# Estimates from a network trained on simulations

ML-r2SCAN run on BeFe6Ge2Pd3 (Pnma) finished: G-modulus = 52 GPa
ML-r2SCAN run on CaIrCuGe₂(1110) (I4̄m2) finished: WF = 3.87 eV
ML-r2SCAN+rVV10 run on Ba₇Al₁₂Pd (P6₃/mcm) finished: ΔH_f = -0.32 eV/atom
ML-r2SCAN run on Sc₂TmB₆ (Pbam) finished: G-modulus = 181 GPa
ML-r2SCAN run on Y₈CO₃ (R3̄m) finished: estimated energy gap = 0.00 eV
ML-r2SCAN run on amorphous Si55Ta39Sc6 oxynitride with 30% N (remark: a learned potential made the glass) finished: formation energy E_f = -2.31 eV/atom
an ML model of the study of adsorption in HSE06 (starting from r2SCAN+rVV10's structures) run on AcFe3CuSb14 (P4/nmm), (112) surface finished: E_ad of S using HSE06 = -0.70 eV
ML-r2SCAN+rVV10 with HSE06 band edges run on ML SnO supported on NiAl(110) (remark: this method failed a lab check) finished: n-type barrier height = 1.41 eV